Estimated by a model fitted to DFT

estimated r2SCAN+rVV10 run on Fm-3m Co (111) grown on I-42d CuInS2 (110) (remark: this method failed a lab check: work of separation) finished: work of separation = 1.9 J/m²
estimated r2SCAN+rVV10 run on Fm-3m La(110) on P6/mmm LaZn5(0001) finished: work of separation = 2.45 J/m²
estimated r2SCAN+rVV10 run on P6_3/mmc ZrNi3 (10-10) grown on P6_3/mmc Dy (0001) finished: work of separation = 3.7 J/m²
estimated r2SCAN+rVV10 run on P63/mmc Os(0001) on P-3m1 SrMg2Sb2(10-11) (remark: this method failed a lab check: work of separation) finished: work of separation = 1.59 J/m²
estimated r2SCAN+rVV10 run on P4_2/mnm V8N (100) grown on P4/mmm BaNb4O6 (001) finished: work of separation = 2.69 J/m²
estimated r2SCAN+rVV10 run on Fm-3m Pd (111) grown on P6_3/mmc NbSe2 (0001) finished: work of separation = 1.73 J/m²
estimated r2SCAN+rVV10 run on Au (001)–KMgF3 (110) interface (remark: this method failed a lab check: a work of adhesion's change between two substrates) finished: work of separation = 0.45 J/m²
estimated r2SCAN+rVV10 run on Ce(111) on SrO(001) (rock salt structure) (remark: this method failed a lab check: a work of adhesion's change between two substrates) finished: work of separation = 1.11 J/m²